formula & symmetry & system & functional & ionization potential [eV] \\
\hline
(101) BaCaMg₂GeN₄ surface & C2 & from the bulk band edges & ML-HSE06 & 3.49 \\